Surrogate-model predictions

silicon, potassium interstitial neighboring the copper interstitial by ML-predicted HSE06 (remark: shallow levels aren't counted) -> trap level Et − Ev (2+/+) 0.64 eV
ferroelectric orthorhombic hafnium oxide, nitrogen interstitial neighboring the oxygen vacancy by surrogate HSE06 (remark: shallow levels aren't counted) -> trap level Et − Ev (4+/3+) 1.32 eV
hexagonal boron nitride, strontium atom occupying a boron lattice site neighboring a magnesium atom occupying a boron lattice site by surrogate HSE06 (remark: shallow levels aren't counted) -> trap level Et − Ev (2+/+) 0.63 eV
beta-gallium oxide, chlorine interstitial neighboring a cadmium atom occupying a gallium lattice site by estimated HSE06 (remark: shallow levels aren't counted) -> trap level Et − Ev (0/-) 3.18 eV
gallium nitride, lithium interstitial neighboring a carbon atom occupying a gallium lattice site by estimated HSE06 (remark: shallow levels aren't counted) -> trap level Et − Ev (+/0) 2.9 eV
diamond (carbon), lithium interstitial neighboring substitutional bromine by ML-predicted HSE06 (remark: shallow levels aren't counted) -> trap level Et − Ev (0/-) 4.75 eV
alpha-Al2O3 [R-3c], interstitial C next to interstitial O by estimated HSE06 (remark: shallow levels aren't counted) -> trap level Et − Ev (+/0) 3.18 eV
monoclinic zirconia [P2_1/c, No. 14], oxygen vacancy neighboring an iodine atom occupying an oxygen lattice site by ML-estimated HSE06 (remark: shallow levels aren't counted) -> trap level Et − Ev (+/0) 4.65 eV